{"compound": "melt-quenched amorphous Ga₂₇Se₃₁Te₄₂", "method": "ML-r2SCAN+rVV10", "remark": "a learned potential made the glass", "mass density (ρ) [g/cm³]": 5.13}
{"compound": "CaZn₄P₂", "space_group": "P4₂/mnm", "method": "ML-r²SCAN", "B0 [GPa]": 79}
{"compound": "SrYCuTe₃", "space_group": "Cmcm", "method": "ML-r2SCAN+rVV10", "remark": "without LO-TO splitting", "highest Γ-point phonon frequency [cm-1]": 175}
{"compound": "melt-quenched amorphous Si₀.₉₁Hf₀.₀₅Ba₀.₀₄O₁.₃₅₄N₀.₄₀₄", "method": "ML-r2SCAN+rVV10", "remark": "a learned potential made the glass", "per-atom formation energy [eV per atom]": -2.51}